Estimates from a network trained on simulations for known or invented materials (not first-principles results):

When Mg2Cu4Zn3 (Cmce) is calculated with ML-r2SCAN, the interband imaginary permittivity ε″ at 3 eV is 8.2. We ran ML-r2SCAN on Ga2Ag10Pd3Au20 (P2/m) and found that its interband imaginary permittivity ε″ at 3 eV is 7.30. When Ru2HfIr2 (C2/m) is calculated with ML-r2SCAN, the interband imaginary permittivity ε″ at 3 eV is 23.2. When YGe5Pd8Pt2Au2 (P3m1) is calculated with ML-r2SCAN, the interband imaginary permittivity ε″ at 3 eV is 11.7. We ran ML-r2SCAN on CaCu5 (F-43m) and found that its interband imaginary permittivity ε″ at 3 eV is 8.5. When Sc5In2Ag2Ga (P4/mbm) is calculated with ML-r2SCAN, the interband imaginary permittivity ε″ at 3 eV is 9.9. We ran ML-r2SCAN+rVV10 on LaRuZn2 (P4/nmm) and found that its interband imaginary permittivity ε″ at 3 eV is 15.3. We ran ML-r2SCAN on Ca2TiCu6As3Ir (Cmcm) and found that its interband imaginary permittivity ε″ at 3 eV is 12.8. When InTaN (Ima2) is calculated with ML-r2SCAN, the interband imaginary permittivity ε″ at 3 eV is 13.1. We ran ML-r2SCAN on Mg2Sc2ZnAgPt2 (P-1) and found that its interband imaginary permittivity ε″ at 3 eV is 9.6. We ran ML-r2SCAN on BaMgCu4 (F-43m) and found that its interband imaginary permittivity ε″ at 3 eV is 10.1. We ran ML-r2SCAN on NbTiRhIr (F-43m) and found that its interband imaginary permittivity ε″ at 3 eV is 24.1. We ran ML-r2SCAN on Ba3NiAu2 (P-3m1) and found that its interband imaginary permittivity ε″ at 3 eV is 5.64. We ran ML-r2SCAN on Ca4ZnIn3Ag2Pt5 (P4/mmm) and found that its interband imaginary permittivity ε″ at 3 eV is 8.0. We ran ML-r2SCAN on HfBi3 (I4/mmm) and found that its interband imaginary permittivity ε″ at 3 eV is 17.6. When Ti3Pt2Ga (P4/mmm) is calculated with ML-r2SCAN, the interband imaginary permittivity ε″ at 3 eV is 13.9. When TaPd4Co4 (I4/mmm) is calculated with ML-r2SCAN, the interband imaginary permittivity ε″ at 3 eV is 18.5. We ran ML-r2SCAN on TmNi2B2C (I4/mmm) and found that its interband imaginary permittivity ε″ at 3 eV is 11.9. When Ta4NiB (P4/mcc) is calculated with ML-r2SCAN, the interband imaginary permittivity ε″ at 3 eV is 17.0. We ran ML-r2SCAN on Tm2NpCu4Bi12B8 (Pmc2_1) and found that its interband imaginary permittivity ε″ at 3 eV is 17.9. We ran ML-r2SCAN on Dy2Ta3Pd6Ru (P4/mmm) and found that its interband imaginary permittivity ε″ at 3 eV is 14.8. When Tm4Re4Sn3Pb (Pnma) is calculated with ML-r2SCAN, the interband imaginary permittivity ε″ at 3 eV is 16.0. When La6BiAs5 (C2/m) is calculated with ML-r2SCAN+rVV10, the interband imaginary permittivity ε″ at 3 eV is 9.3. We ran ML-r2SCAN on MoSe (Pnma) and found that its interband imaginary permittivity ε″ at 3 eV is 15.5. We ran ML-r2SCAN on CuMg2Au4 (C2/m) and found that its interband imaginary permittivity ε″ at 3 eV is 6.52. We ran ML-r2SCAN on Y2CrCoSb4 (I4/mmm) and found that its interband imaginary permittivity ε″ at 3 eV is 13.5. We ran ML-r2SCAN on CaLaAl (C2/m) and found that its interband imaginary permittivity ε″ at 3 eV is 8.1. We ran ML-r2SCAN on Ca3Au2Si4 (C2/m) and found that its interband imaginary permittivity ε″ at 3 eV is 11.5. When Sr2Ge5 (Cmmm) is calculated with ML-r2SCAN, the interband imaginary permittivity ε″ at 3 eV is 12.5. When Zr6V9In4SiGe (C2/c) is calculated with ML-r2SCAN, the interband imaginary permittivity ε″ at 3 eV is 16.8. We ran ML-r2SCAN on SnAuZn3 (P2_1/m) and found that its interband imaginary permittivity ε″ at 3 eV is 11.9. We ran ML-r2SCAN on YAu3 (Pm-3n) and found that its interband imaginary permittivity ε″ at 3 eV is 11.6.